Calculated results with some random noise added

crystal & symmetry & system & functional & remark & result \\
\hline
calcium fluoride & No. 225 & migration of the chromium interstitial, fluorite-type, charge state +3, unpaired electrons: 3 & approximate HSE06 hybrid DFT & - & migration barrier for 3D diffusion 1.99 eV \\
diamond cubic silicon & No. 227 & (C$_{Si}$ + C$_{Si}$) complex & approximate HSE06 hybrid DFT & - & complex binding energy (C$_{Si}$ (q = 0) + C$_{Si}$ (q = 0) -> (C$_{Si}$–C$_{Si}$) (q = 0), isolated defects minus complex) -1.12 eV \\
beta-gallium(III) oxide & - & (Zn$_{Ga}$ + Va$_{Ga}$) complex & approximate HSE06 hybrid DFT & Zn_Ga–v_Ga(-3) may not be converged; Zn_Ga–v_Ga can rearrange into a lower defect; the host may rearrange around v_Ga(-2); v_Ga can rearrange into a lower defect & complex binding energy (Fermi energy at mid-gap, isolated defects minus complex) -0.61 eV \\
monoclinic zirconium dioxide & No. 14 & (N$_{O}$ + Ti$_{Zr}$) complex & approximate HSE06 hybrid DFT & - & ε(+3/+4) − E$_v$ 1.2 eV \\
α-quartz silicon dioxide & No. 154 & (C$_{Si}$ + Li$_{i}$) complex & approximate HSE06 hybrid DFT & C_Si–Li_i can rearrange into a lower defect & E$_c$ − ε(−1/0) 2.12 eV \\
ferroelectric orthorhombic hafnia & - & (F$_{O}$ + O$_{i}$) complex & approximate HSE06 hybrid DFT & the host may rearrange around F_O–O_i(+2) & complex binding energy (F$_{O}$ (q = +1) + O$_{i}$ (q = +1) -> (F$_{O}$–O$_{i}$) (q = +2), isolated defects minus complex) 0.09 eV \\
hexagonal gallium(III) nitride & - & (Sc$_{Ga}$ + Zn$_{Ga}$) complex & approximate HSE06 hybrid DFT & - & complex binding energy (Fermi energy at the conduction band edge, isolated defects minus complex) -0.1 eV \\
hafnon (hafnium orthosilicate) & - & (N$_{O}$ + Va$_{O}$) complex & approximate HSE06 hybrid DFT & the host may rearrange around N_O–v_O(+7); N_O–v_O(+7) may not be converged; N_O(+5) may not be converged; the host may rearrange around N_O(+5) & complex binding energy (N$_{O}$ (q = +5) + Va$_{O}$ (q = +2) -> (N$_{O}$–Va$_{O}$) (q = +7), isolated defects minus complex) -1.91 eV \\